Surrogate-model predictions for real and hypothetical materials (not simulated directly).

Calculations on LaPt2Al2 in P21/m with ML-r²SCAN yield a states at the Fermi level of 0.609 per eV per atom.
Calculations on NiPdTe₄ in P2/m, #10 with ML-r2SCAN+rVV10 yield a states at the Fermi level of 0.495 per eV per atom.
With ML-r²SCAN, we obtain for Pd5AuBi in P4/mmm a states at the Fermi level of 0.479 per eV per atom.
Calculations on Ni2Pt2Ge in C2/c with ML-r²SCAN yield a states at the Fermi level of 0.80 per eV per atom.
With ML-r²SCAN, we obtain for Sc₈PtAu₂ in C2/m, #12 a states at the Fermi level of 0.386 per eV per atom.
Calculations on Al₂V₅Zn₃Co₁₀ in Fm3̄m, #225 with ML-r²SCAN yield a states at the Fermi level of 0.425 per eV per atom.
With ML-r²SCAN, we obtain for Sc₆RuTe₂ in P6̄2m, #189 a states at the Fermi level of 0.90 per eV per atom.
Calculations on La₄SiBiN in Cmcm, #63 with ML-r2SCAN+rVV10 yield a states at the Fermi level of 0.561 per eV per atom.